1. Pb7Br2F12 [P-6]: ML-r2SCAN and HSE06 max. longitudinal piezo coefficient e 0.35 C/m²
2. Ni4Ta2O9 [P-3c1]: ML-r2SCAN+U shifted to the HSE06 gap limiting efficiency of a 0.5-micrometre-thick solar cell based on the direct absorption spectrum 0.0 %
3. AlBi2YSr4O12 [R-3]: ML-r2SCAN+SOC r2SCAN band gap with spin-orbit coupling 2.25 eV
4. AlRuCa [Imma]: ML-DFT-r2SCAN bulk modulus −V(∂P/∂V) 95 GPa